Surrogate-model predictions for known or invented materials (not first-principles results)

amorphous W78Y12B10 by ML-r2SCAN (remark: a learned potential made the glass; the modulus is about 15% above a fully relaxed glass's) => modulus of elasticity 164 GPa
amorphous As76Si24 oxide by ML-r²SCAN+rVV10 (remark: a learned potential made the glass) => modulus of elasticity 47 GPa
amorphous Si53B39Sr8 oxide by ML-r²SCAN+rVV10 (remark: a learned potential made the glass) => modulus of elasticity 47 GPa
amorphous SiC:H (66 at.% Si, 30 at.% C and 4 at.% H, 2.008 g/cc) by ML-r²SCAN+rVV10 (remark: a learned potential made the glass) => modulus of elasticity 95 GPa